Estimates for ideal, clean interfaces

{"compound": "Al(001) on IrSi(011) (MnP structure)", "method": "estimated r2SCAN+rVV10", "remark": "this method has passed no lab check, and failed one on pairs that react", "W_sep [J/m2]": 2.7}
{"compound": "Cu₃Al(001) grown on Ir₂Si(100)", "method": "estimated r2SCAN+rVV10", "W_sep [J/m2]": 3.99}
{"compound": "PtSi(100) grown on MoGe₂(001)", "method": "estimated r2SCAN+rVV10", "W_sep [J/m2]": 3.24}
{"compound": "Sc₅Ge₃(0001) grown on Re(0001)", "method": "estimated r2SCAN+rVV10", "W_sep [J/m2]": 3.54}
{"compound": "CoAsS(010) grown on Ca₃Ti₂O₇(100)", "method": "estimated r2SCAN+rVV10", "W_sep [J/m2]": 0.74}
{"compound": "Ti₂O(10-10) grown on Al₄C₃(0001)", "method": "estimated r2SCAN+rVV10", "remark": "this method failed a lab check: work of separation", "W_sep [J/m2]": 2.5}
{"compound": "LaOS(201) grown on hexagonal MoTe₂(0001)", "method": "estimated r2SCAN+rVV10", "W_sep [J/m2]": 0.35}
{"compound": "NbGa₃(001) grown on Co₂MnSn(100)", "method": "estimated r2SCAN+rVV10", "W_sep [J/m2]": 3.79}
{"compound": "SrAg₅(10-10) grown on tetragonal YSi₂(001)", "method": "estimated r2SCAN+rVV10", "W_sep [J/m2]": 1.8}
{"compound": "VRh₃(100) grown on LaPb₃(100)", "method": "estimated r2SCAN+rVV10", "W_sep [J/m2]": 2.85}
{"compound": "P6/mmm ZrB2(10-11) on Pnnm OsSb2(010)", "method": "estimated r2SCAN+rVV10", "remark": "this method failed a lab check: work of separation", "W_sep [J/m2]": 2.26}
{"compound": "WN(10-12) grown on CaWO₄(001)", "method": "estimated r2SCAN+rVV10", "remark": "this method failed a lab check: work of separation", "W_sep [J/m2]": 1.66}
{"compound": "HfB₂(0001) grown on ZrN(100)", "method": "estimated r2SCAN+rVV10", "W_sep [J/m2]": 3.19}
{"compound": "La₂BiO₂(101) grown on K₂S(110)", "method": "estimated r2SCAN+rVV10", "remark": "this method failed a lab check: work of separation", "W_sep [J/m2]": 0.66}
{"compound": "CuAlTe₂(110) grown on Sb₂TeSe₂(0001)", "method": "estimated r2SCAN+rVV10", "W_sep [J/m2]": 0.21}
{"compound": "Ca(111) on MgSiN2(100) (β-NaFeO2 structure)", "method": "estimated r2SCAN+rVV10", "remark": "this method failed its lab check", "W_sep [J/m2]": 1.98}
{"compound": "I4/mmm Bi2O2Se(103) on Ia-3 Mg3P2(110)", "method": "estimated r2SCAN+rVV10", "W_sep [J/m2]": 1.33}
{"compound": "Hf₃Te₂(001) grown on TiC(100)", "method": "estimated r2SCAN+rVV10", "W_sep [J/m2]": 0.43}
{"compound": "ThSe(100) grown on AlN(10-10)", "method": "estimated r2SCAN+rVV10", "remark": "this method failed a lab check: work of separation", "W_sep [J/m2]": 1.47}
{"compound": "LuPd(111) grown on Ti₃AlC(100)", "method": "estimated r2SCAN+rVV10", "W_sep [J/m2]": 2.95}
{"compound": "Si(110) grown on CdTe(100)", "method": "estimated r2SCAN+rVV10", "W_sep [J/m2]": 1.22}
{"compound": "Os(0001) on BaWO4(101) (scheelite structure)", "method": "estimated r2SCAN+rVV10", "remark": "this method failed a lab check: a work of adhesion's change between two substrates", "W_sep [J/m2]": 0.64}
{"compound": "SrRuO₃(100) grown on Ag(110)", "method": "estimated r2SCAN+rVV10", "W_sep [J/m2]": 1.34}
{"compound": "Mo₃Al₂C(100) grown on HoRh(110)", "method": "estimated r2SCAN+rVV10", "W_sep [J/m2]": 3.41}
{"compound": "K(110)/IrO₂(101)", "method": "estimated r2SCAN+rVV10", "remark": "this method has passed no lab check, and failed one on pairs that react", "W_sep [J/m2]": 1.54}
{"compound": "Mo₃B₂(201) grown on Ba₂NF(10-14)", "method": "estimated r2SCAN+rVV10", "remark": "this method failed a lab check: work of separation", "W_sep [J/m2]": 1.75}
{"compound": "Sc(0001)/TiSi(001)", "method": "estimated r2SCAN+rVV10", "remark": "this method has passed no lab check, and failed one on pairs that react", "W_sep [J/m2]": 3.04}
{"compound": "RuTe₂(110) grown on RbLaO₂(0001)", "method": "estimated r2SCAN+rVV10", "W_sep [J/m2]": 0.4}
{"compound": "P63/mcm Ti5Si3(10-10) on C2/m NbTe2(20-1)", "method": "estimated r2SCAN+rVV10", "W_sep [J/m2]": 2.09}
{"compound": "triclinic HfZrO₄(001) [baddeleyite (001)] grown on CaSb₂O₆(10-12)", "method": "estimated r2SCAN+rVV10", "W_sep [J/m2]": 1.6}
{"compound": "Al(100) grown on Ta(110)", "method": "estimated r2SCAN+rVV10", "W_sep [J/m2]": 4.39}
{"compound": "Fm-3m Ag(111) on C2/c YNbO4(22-1)", "method": "estimated r2SCAN+rVV10", "remark": "this method failed a lab check: work of separation", "W_sep [J/m2]": 0.7}